compound & method & density [g cm⁻³] \\
\hline
melt-quenched amorphous Si-Ta-Al-O-N (cation ratio Si:Ta:Al = 52:41:7, N/(N+O) = 0.3) & an ML model of a learned potential & 4.82 \\